formula; space group; method; result
Ca3Ru2O7; I4/mmm; ML-DFT-r2SCAN; plasma frequency 2.86 eV
RuCaB₄; Cmmm; ML-DFT-r2SCAN; phonon-limited resistivity at 300 K 29.6 μΩ cm